Properties predicted by machine learning for known or invented materials

[ML-r²SCAN with HSE06 band edges] SrSc2S4 [Pnma], Co on Sc's site, in the growth that favours it most (remark: further charges may be stable): ΔH_f (E_F = E_VBM + E_g/2) = 1.07 eV
[an ML model of the study of a defect (r²SCAN, against HSE06's band edges)] MgTeS3 [R3c], Li on Mg's site (remark: further charges may be stable): ΔE_f of the defect at midgap under optimal growth conditions for its formation = -0.10 eV
[ML-r²SCAN+rVV10 with HSE06 band edges] Ca3In2As4 [C2/c], In vacancy, in the growth that favours it most (remark: further charges may be stable): ΔH_f (E_F = E_VBM + E_g/2) = 1.14 eV
[an ML model of the study of a defect (r²SCAN, against HSE06's band edges)] AgAuGaAlTe4 [I-4], interstitial H (remark: further charges may be stable): ΔE_f of the defect at midgap under optimal growth conditions for its formation = 1.68 eV
[an ML model of the study of a defect (r²SCAN+rVV10, against HSE06's band edges)] NaIrSe2 [R-3m], hydrogen at an interstitial site (remark: further charges may be stable): ΔE_f of the defect at midgap under optimal growth conditions for its formation = 1.96 eV
[an ML model of the study of a defect (r²SCAN, against HSE06's band edges)] GeC [P63mc], O on Ge's site (remark: further charges may be stable): ΔE_f of the defect at midgap under optimal growth conditions for its formation = 6.15 eV
[ML-r²SCAN with HSE06 band edges] Ca3Ti2O7 [Cmc21], Ga on Ti's site, in the growth that favours it most (remark: further charges may be stable): ΔH_f (E_F = E_VBM + E_g/2) = 0.19 eV
[ML-r²SCAN with HSE06 band edges] Sr2LaAg5S6 [C2/m], magnesium-on-lanthanum substitution, in the growth that favours it most (remark: further charges may be stable): ΔH_f (E_F = E_VBM + E_g/2) = 0.23 eV